Machine-learning estimates, not calculations

When litharge-type PbO(001) covered by Tl(0001) is calculated with ML-predicted r²SCAN+rVV10 (remark: this method failed a lab check: a work of adhesion's change between two substrates), the ideal work of separation (W_sep) is 0.39 J/m2.